Surrogate-model predictions

{"compound": "zinc-blende BAs", "system": "nearest-neighbour configuration of one La atom in place of a host B atom and the Fe interstitial", "method": "ML-predicted HSE06", "binding energy for E_F pinned at the valence band's top [eV]": 0.47}
{"compound": "β-Ga2O3", "system": "Te substituting for O and a vacant Ga site side by side", "method": "surrogate HSE06", "binding energy for all-neutral constituents [eV]": 4.99}
{"compound": "wurtzite GaN", "space_group": "P63mc", "system": "one Si atom in place of a host Ga atom in the first coordination shell of Ta occupying one Ga site", "method": "estimated HSE06", "neutral-state association energy [eV]": 0.12}
{"compound": "silicon", "system": "Te_Si-Be_i complex", "method": "estimated HSE06", "binding energy, neutral complex from neutral partners [eV]": 0.77}
{"compound": "4H-SiC", "space_group": "P63mc", "system": "single Si atom replacing C adjacent to a vacancy on the Si sublattice", "method": "ML-HSE06", "charge-neutral pair binding energy [eV]": 2.62}
{"compound": "monoclinic HfO2", "system": "P atom occupying a Hf site paired with a N atom at an interstitial site", "method": "estimated HSE06", "energy gain upon P_Hf(+1) + N_i(+1) → P_Hf–N_i(+2) [eV]": 1.25}
{"compound": "rutile SnO2", "system": "complex of Si at a Sn site and substitutional Sr on the Sn sublattice", "method": "ML-HSE06", "binding energy evaluated at the valence band's top [eV]": 0.9}